Estimates, from a fitted model

# ML-estimated band gap [electron-volts]; ML-estimated high-frequency dielectric constant
Cs₀.₉Co₀.₁F is 4.53 2.23
LaSbTe₀.₀₁Se₁.₉₉O is 0.96 14.8
KSm₄YS₈ is 2.27 6.0
Cu₁₂Ge₁₇(B₄O₂₉)₂ is 3.49 3.17
CrGeTe₂.₈O₀.₂ is 0.43 12.7
Cs₂SnO₃ is 3.78 3.17
Ba₂Sn(AuS₂)₂ is 2.27 6.1
AgInSe1.95Te0.05 is 1.23 7.4